SrAcFeTaO6(100) in P-1, No. 2 | ML-r2SCAN+U | filled surface states above valence top: 0.170 eV
RbMgPO4 in P21, No. 4 | ML-r2SCAN meta-GGA | estimated gap slope with log volume: -4.61 eV
orthorhombic IrSi (011)/rhombohedral MgCN2 (11-20) stack | ML-r2SCAN+rVV10 | interface dipole: 1.54 eV
P16W8S7O in I41md, No. 109 | ML-r2SCAN meta-GGA | states at the Fermi level: 0.153 per eV per atom